Output of a DFT surrogate for possibly hypothetical materials:

With ML-r2SCAN with HSE06 band edges, we obtain for the NbRh₃–c-BN(110) interface (remark: this method failed a lab check) an electron barrier of 3.06 eV.
With ML-r2SCAN with HSE06 band edges, we obtain for the AuGa–4H-SiC(0001) interface (remark: this method failed a lab check) an electron barrier of 1.51 eV.
Calculations on the YSi–AlN(10-10) interface with ML-r2SCAN with HSE06 band edges (remark: this method failed a lab check) yield an electron barrier of 2.44 eV.
With ML-r2SCAN with HSE06 band edges, we obtain for the TiP–Ge(001) interface (remark: this method failed a lab check) an electron barrier of 0.51 eV.
With ML-r2SCAN with HSE06 band edges, we obtain for the YSn₃–ZnO(0001) interface (remark: this method failed a lab check) an electron barrier of -0.29 eV.
With ML-r2SCAN with HSE06 band edges, we obtain for the WGe₂–Si(111) interface (remark: this method failed a lab check) an electron barrier of 0.56 eV.
With ML-r2SCAN with HSE06 band edges, we obtain for Pt5Ga3 on β-Ga2O3(100) (remark: this method failed a lab check) an electron barrier of 0.61 eV.
Calculations on the Sc₃RuC₄–InAs(001) interface with ML-r2SCAN with HSE06 band edges (remark: this method failed a lab check) yield an electron barrier of -0.61 eV.
With ML-r2SCAN with HSE06 band edges, we obtain for the PdTe–3C-SiC(001) interface (remark: this method failed a lab check) an electron barrier of 0.50 eV.
Calculations on Ho on AlN(000-1) with ML-r2SCAN with HSE06 band edges (remark: this method failed a lab check; 4f levels left out) yield an electron barrier of 1.97 eV.
With ML-r2SCAN with HSE06 band edges, we obtain for the TiZn₃–Cd₂SeTe(001) interface (remark: this method failed a lab check) an electron barrier of -0.03 eV.
With ML-r2SCAN with HSE06 band edges, we obtain for the MoN–3C-SiC(110) interface (remark: this method failed a lab check) an electron barrier of 0.40 eV.